{"formula": "InP(100) grown on ferroelectric orthorhombic ZrO2(110)", "xc": "ML-r2SCAN+rVV10", "remark": "this method failed a lab check", "interface separation energy [J/m^2]": 1.09}